These calculated values have been blurred a little, so none is exact

With approximate HSE06, we obtain for the Ca_Al-Zr_Al pair in alpha-Al2O3 in R-3c a 0/-1 ionization level above the VBM of 6.57 eV. Calculations on the 1NN complex of the W monovacancy with the Se vacancy in 2H-WSe2 with approximate HSE06 (remark: v_Se–v_W(-3) may not be converged; the host may rearrange around v_Se–v_W(-2)) yield a ε(-2/-3) referenced to the valence band edge of 1.91 eV. Calculations on gallium substituting for hafnium beside gallium in place of one hafnium atom in HfZrO4 in Pc (an ordered alloy) with approximate HSE06 (remark: some electrons of Ga_Hf–Ga_Hf(-4) may be the host's own) yield a thermodynamic charge transition level (-2/-4) from the valence band of 5.27 eV. With approximate HSE06, we obtain for a nearest-neighbor pair of Y replacing a Ca atom and substitutional Y on the Ca sublattice in fluorite CaF2 (remark: the host may rearrange around Y_Ca–Y_Ca(0); the host may rearrange around Y_Ca–Y_Ca(-1)) a position of the 0/-1 level above the VBM of 8.83 eV. Calculations on lutetium in place of one hafnium atom paired with the oxygen vacancy in m-HfO2 with approximate HSE06 yield a ε(0/-1) above the valence band maximum of 4.3 eV. Calculations on one Zn atom in place of a host Ga atom immediately neighbouring substitutional Be on the Ga site in wurtzite GaN in P63mc with approximate HSE06 yield a (-1/-2) level measured from the valence band maximum of 0.61 eV. Calculations on Ga on P's site in zinc-blende InP with approximate HSE06 yield a thermodynamic 0/-1 level above the valence band of 1.17 eV. With approximate HSE06, we obtain for Nb on Sn's site next to a vacancy of O in rutile SnO2 a +3/+1 charge-state transition energy above the VBM of 2.21 eV. Calculations on As occupying one Si site as a nearest neighbour of an extra O atom between lattice sites in low quartz (SiO2) with approximate HSE06 yield a transition level above valence band (+1/0) of 2.02 eV. Calculations on C occupying one O site paired with one F atom in place of a host O atom at nearest-neighbour distance in monoclinic Ga2O3 with approximate HSE06 (remark: the host may rearrange around C_O–F_O(+3)) yield a transition level above valence band (+3/+1) of 2.25 eV. With approximate HSE06, we obtain for an extra C atom between lattice sites and a single Ga atom replacing Si side by side in silicon a transition level for 0/-1 relative to the VBM of 0.49 eV. With approximate HSE06, we obtain for the Mg vacancy in rock-salt MgO a +1/0 level, VBM-referenced of 0.96 eV. Calculations on a Na atom occupying a Cd site paired with P on the Te site in zinc-blende CdTe with approximate HSE06 (remark: the host may rearrange around Na_Cd–P_Te(+2); the host may rearrange around Na_Cd–P_Te(0); a lower state of Na_Cd–P_Te(0) may be missing) yield a transition level above valence band (+2/0) of 0.16 eV. With approximate HSE06, we obtain for a S atom occupying an O site in bixbyite In2O3 in Ia-3 (remark: the host may rearrange around S_O(+6); S_O(+6) may not be converged; the host may rearrange around S_O(+4); S_O(+4) may not be converged) a transition level above valence band (+6/+4) of 0.9 eV. Calculations on S substituting for N and the Zn-on-Al substitution side by side in wurtzite AlN in P63mc with approximate HSE06 (remark: at or just beyond a band edge in HSE06) yield a 0/-1 level, VBM-referenced of 5.52 eV. Calculations on silicon in place of one zirconium atom beside substitutional niobium on the zirconium sublattice in monoclinic ZrO2 with approximate HSE06 yield an energy of the 0/-1 transition above the valence band top of 4.09 eV. With approximate HSE06, we obtain for B at a Si site next to substitutional Sc on the Si sublattice in 4H-SiC a 0/-1 charge-state transition energy above the VBM of 1.07 eV. With approximate HSE06, we obtain for the P_C-C_i pair in C in Fd-3m (remark: P_C–C_i(+1) is lower with its parts further apart) a +2/+1 level relative to the VBM of -0.26 eV. Calculations on N at an O site next to Zn on the Ga site in InGaZnO4 in P2/m (an ordered alloy) with approximate HSE06 yield a transition level above valence band (-1/-2) of 2.36 eV. Calculations on a complex of an Al_Si substitution and a V_O vacancy in Si2N2O in Cmc21 with approximate HSE06 (remark: at or just beyond a band edge in HSE06) yield a transition level above valence band (-1/-2) of 6.58 eV. With approximate HSE06, we obtain for a single N atom replacing O directly beside the Ge-on-Y substitution in cubic Y2O3 in Ia-3 (remark: Ge_Y–N_O(+5) may not be converged) an energy of the +5/+4 transition above the valence band top of 0.47 eV. Calculations on the O_S-V_S complex in bulk 2H-WS2 with approximate HSE06 yield a 0/-1 charge-state transition energy above the VBM of 1.34 eV. With approximate HSE06, we obtain for a B_Si substitution next to substitutional carbon on the silicon sublattice in β-Si3N4 a ε(0/-1) above the valence band maximum of 1.3 eV. Calculations on a complex of O at a N site and O replacing a N atom in bulk hexagonal BN with approximate HSE06 (remark: the host may rearrange around O_N–O_N(-2)) yield a transition level for -1/-2 relative to the VBM of 5.22 eV.